Machine-learning estimates (not calculations)

[ML-HSE06] Ba5SnI4 in I4/m, tetragonal: predicted band gap = 0.00 eV
[ML-HSE06] LiBiS2 in Pnma, orthorhombic: predicted band gap = 2.40 eV
[ML-HSE06] Ba2Mg5Zn12 in R-3m, rhombohedral: predicted band gap = 0.00 eV
[ML-HSE06] Fe8S9 in P-1, triclinic: predicted band gap = 0.90 eV
[ML-HSE06] Li4Sr2CaSi2N6 in Cm, monoclinic: predicted band gap = 3.72 eV
[ML-HSE06] Lu11BiGa20O48 in F222, orthorhombic: predicted band gap = 4.37 eV
[ML-GW (G0W0 from r2SCAN)] CaBa2As2 in P-3m1, trigonal: predicted band gap = 1.43 eV
[ML-HSE06] Ca2VO3 in P-3m1, trigonal: predicted band gap = 3.24 eV
[ML-G0W0 with spin-orbit coupling] Sr2Ge3O8 in P4_332, cubic: predicted band gap = 5.47 eV
[ML-G0W0 with spin-orbit coupling] Co2Sn3Te3 in R-3, rhombohedral: predicted band gap = 0.85 eV
[ML-HSE06] SmCrO3 in Pnma (remark: 4f levels left out): predicted band gap = 4.40 eV
[ML-HSE06 with spin-orbit coupling] RbRaAs in P6_3/mmc, hexagonal: predicted band gap = 0.65 eV
[ML-HSE06] Sm9C3F15 in R-3, rhombohedral (remark: 4f levels left out): predicted band gap = 2.81 eV
[ML-HSE06] PbCaO2 in Pnma, orthorhombic: predicted band gap = 3.04 eV
[ML-GW (G0W0 from r2SCAN)] CaSiAs2 in Pna2_1, orthorhombic: predicted band gap = 2.13 eV
[ML-HSE06] LiBaNpO5 in C2/c, monoclinic: predicted band gap = 3.03 eV
[ML-HSE06] La2Al2SiSbAs3 in P-1, triclinic: predicted band gap = 0.35 eV
[ML-HSE06] Au(Hf2H6N2S)(HfN) in P-1, triclinic: predicted band gap = 1.90 eV
[ML-HSE06] Al2AsTe in P-3m1, trigonal: predicted band gap = 1.28 eV
[ML-HSE06] ZnIrInS4 in P-4m2: predicted band gap = 2.08 eV
[ML-HSE06] ordered Mg0.25Hg0.5Zn0.25Te in I-4, tetragonal: predicted band gap = 1.30 eV
[ML-HSE06] TlHf4Te5 in P-6m2, hexagonal: predicted band gap = 0.00 eV
[ML-HSE06] BiAlS4 in Pna21: predicted band gap = 2.19 eV
[ML-HSE06] CuIn31P31At in Cm, monoclinic: predicted band gap = 0.99 eV